ML-r2SCAN gives the Co2Re (11-20) surface (P6_3/mmc, hexagonal) a work function of 4.57 eV.
ML-HSE06 predicts that Zn3Ca2Se5 (Cmc2_1, orthorhombic) has a predicted bandgap energy of 2.68 eV.
ML-r2SCAN+rVV10 with HSE06 band edges predicts that Pm on Hg's site in MgHg2S3 (Cmc21) (in the growth that favours it most) (remark: further charges may be stable) has a formation energy ΔEf with the Fermi level at the center of the bandgap of 0.54 eV.
ML-r2SCAN gives Pd3MgY4 (Pmmm, orthorhombic) a predicted bandgap energy of 0.00 eV.
ML-r2SCAN+rVV10 predicts that TbMg(100) (Pm-3m) on a Ru2Si(001) (Pnma) substrate, fit 2 (remark: this method failed a lab check) has an ideal work of separation of 3.75 J/m².
ML-r2SCAN predicts that Pd10Sn5In3Al2Sr2Ba3 (Pmmn, orthorhombic) has a predicted bandgap energy of 0.00 eV.
ML-r2SCAN gives VAg2SrS4 (I222, orthorhombic) an unscreened plasma frequency of 0.71 eV.
ML-r2SCAN gives amorphous Co64Zr18Hf12Fe6 (remark: a learned potential made the glass; the modulus is about 15% above a fully relaxed glass's) an elastic modulus of 125 GPa.
ML-r2SCAN+rVV10 with HSE06 band edges predicts that Fe(110) on Y2Si2O7(110) (thortveitite structure) has an n-type Schottky barrier height of 2.20 eV.
ML-r2SCAN gives amorphous Sn52Si31Zn17 oxide (remark: a learned potential made the glass) a zero-frequency dielectric constant of 10.6.
ML-r2SCAN gives the (100) surface of VCrNiIr (F-43m) a work function of 4.26 eV.
ML-r2SCAN predicts that the a-SiO2/gadolinium oxide/a-HfO2 heterostructure with an interlayer cation sheet density of 3.6×10¹⁴ cm⁻² (remark: a learned potential made the glass; this method failed a lab check; the HfO2 is largely crystalline) has a Vth shift of -0.446 V.
ML-r2SCAN+U, with HSE06's ε∞ predicts that Nb2Mg2CuO8 (P2_1/c, monoclinic) has a static dielectric constant ε0 of 16.0.
ML-r2SCAN+rVV10 predicts that amorphous As37Ge13Sb13Ti37 (remark: a learned potential made the glass) has an elastic modulus of 73 GPa.
ML-r2SCAN+rVV10 gives ScGa (P4/mmm) a predicted bandgap energy of 0.00 eV.
ML-r2SCAN predicts that AlCdAgTe3 (I-42d, tetragonal) (temperature: 300) has a r2SCAN-BTE orientationally averaged lattice thermal conductivity at 300 K in the isotopically pure limit of 1.67 W m⁻¹ K⁻¹.
ML-r2SCAN+rVV10 gives a-Mg0.38V0.25Te0.29Se0.08 (remark: a learned potential made the glass) an energy of formation of -0.53 eV/atom.
ML-HSE06 gives Rb4Hf2O2F10 (C2/m, monoclinic) a predicted bandgap energy of 6.24 eV.
ML-G0W0 with spin-orbit coupling predicts that S6O18 (R-3) has a predicted bandgap energy of 9.84 eV.
ML-r2SCAN predicts that Ca4AlCo4SnRh10 (P4/mmm) has a shear modulus of 57 GPa.
ML-r2SCAN+rVV10 predicts that Si at infinite dilution in antimony (Sb) (C2/m, monoclinic) has a solution energy relative to the elemental solute of 0.63 eV.
ML-r2SCAN+rVV10 predicts that Bi2GaIn (C2/m, monoclinic) has a bulk modulus B of 41.8 GPa.
ML-r2SCAN predicts that Rh5CrSc4 (P4/mmm, tetragonal) has a shear modulus of 59 GPa.
ML-r2SCAN gives germanium in copper at 500 K a ΔG_seg at grain boundaries of -0.39 eV.
ML-r2SCAN gives the SnNiSe4 (20-1) surface (C2/m, monoclinic) a H adsorption energy (r2SCAN) of 0.19 eV.
ML-r2SCAN predicts that B and Sb on each other's sites in AlBSb2 (F-43m) (charge: 0) has an energy required to interchange two atoms on nearby lattice sites of 1.92 eV.
ML-DD-RSH-CAM with spin-orbit coupling predicts that Na6OSI2 (Fm-3m) has a predicted bandgap energy of 4.78 eV.
ML-r2SCAN+rVV10 with HSE06 band edges predicts that a vacant Cd site in AgCdAlMgSe4 (P-1, triclinic) (in the growth that favours it most) (remark: further charges may be stable) has a formation energy ΔEf with the Fermi level at the center of the bandgap of 1.26 eV.
ML-r2SCAN predicts that ScTiY2O6 (P2_1/c, monoclinic) has a shear modulus of 82 GPa.
ML-r2SCAN+rVV10 predicts that In6Si3Te2SeS6 (P4_2/nmc, tetragonal) has a bulk modulus B of 29.3 GPa.
ML-r2SCAN+rVV10 with HSE06 band edges gives the interface between Au(001) and La2SiO5(100) an n-type Schottky barrier height of 3.62 eV.
ML-r2SCAN gives AlLiC (R-3m, rhombohedral) a static dielectric constant ε0 of 14.4.